Machine-learning estimates for known or invented materials.

When PdAlTiHf [P4mm, no. 99] is calculated with ML-DFT (r2SCAN), the states at Fermi level with spin-orbit coupling is 0.610 per eV per atom.